GaN(10$\bar{1}$0) (P6$_{3}$mc) on CaCO$_{3}$(0001) (R$\bar{3}$c) | ML-r2SCAN+rVV10 with HSE06 band edges | valence band offset ΔE$_{v}$ (positive if lower in CaCO$_{3}$): 1.46 eV
Ga$_{2}$O$_{3}$(0001) (R$\bar{3}$c) on GaSb(110) (F$\bar{4}$3m), lattice match 3 | ML-r2SCAN+rVV10 with HSE06 band edges | valence band offset ΔE$_{v}$ (positive if lower in GaSb): -3.36 eV
C2/m HgCdO2(11-1) on F-43m ZnSe(110) | ML-r2SCAN+rVV10 with HSE06 band edges | valence band offset ΔE$_{v}$ (positive if lower in ZnSe): -0.96 eV
Sb$_{2}$Te$_{2}$Se(0001) (R$\bar{3}$m) on P(010) (Cmce) | ML-r2SCAN+rVV10 with HSE06 band edges | valence band offset ΔE$_{v}$ (positive if lower in P): -0.20 eV
I-42m Cu2HgSiTe4(001) on I-42d MgSiAs2(101) | ML-r2SCAN+rVV10 with HSE06 band edges | valence band offset ΔE$_{v}$ (positive if lower in MgSiAs$_{2}$): 0.29 eV
CaF$_{2}$(111) (Fm$\bar{3}$m) on CuGaSe$_{2}$(103) (I$\bar{4}$2d) | ML-r2SCAN+rVV10 with HSE06 band edges | valence band offset ΔE$_{v}$ (positive if lower in CuGaSe$_{2}$): -5.01 eV
CaO(100) (Fm$\bar{3}$m) on TlInSe$_{2}$(110) (I4/mcm) | ML-r2SCAN+rVV10 with HSE06 band edges | valence band offset ΔE$_{v}$ (positive if lower in TlInSe$_{2}$): -1.35 eV
Pnma SrZrO3(001) on F-43m TiCoSb(110), fit 2 | ML-r2SCAN+rVV10 with HSE06 band edges | valence band offset ΔE$_{v}$ (positive if lower in TiCoSb): -3.57 eV